Formula & Symmetry & Method & Predicted band-gap energy [eV] \\
\hline
VSc6PO & P3m1 & ML-r2SCAN & 0.00 \\
NaF & P4/nmm & ML-r2SCAN & 7.01 \\